Estimated by a model fitted to DFT

TmAu(100) [Pm-3m] deposited on TiSi2(111) [Fddd]
functional: surrogate r²SCAN+rVV10
work of separation W_sep: 3 J m⁻²

Fm-3m Cu(110) on P42/mmc PtS(101)
functional: surrogate r²SCAN+rVV10
remark: this method failed a lab check: work of separation
work of separation W_sep: 2.1 J m⁻²

Bi2Al4O9(100) [Pbam] deposited on RbGeI3(110) [Pm-3m]
functional: surrogate r²SCAN+rVV10
work of separation W_sep: 0.8 J m⁻²

CaZrO3(100) [Pnma] deposited on LaRhO3(001) [Pnma]
functional: surrogate r²SCAN+rVV10
work of separation W_sep: 3 J m⁻²